CaPt2S4 in P-1 by ML-r2SCAN meta-GGA → predicted band gap 0.98 eV